Estimated by a model fitted to DFT

In(001) [I4/mmm] on top of ZnF2(100) [P42/mnm] / ML-estimated r2SCAN+rVV10 (remark: this method failed a lab check: work of separation) / work of interfacial separation: 0.4 J m-2
P4/mmm FePt(101) on Pnma PtSi(011) / ML-estimated r2SCAN+rVV10 / work of interfacial separation: 2.92 J m-2